Properties predicted by machine learning for real and hypothetical materials

formula & method & valence-band edge of GeO2 above that of MgTi2O5 [eV] \\
\hline
P42/mnm GeO2(110) on Cmcm MgTi2O5(001) & ML-r2SCAN+rVV10 with HSE06 band edges & -0.59 \\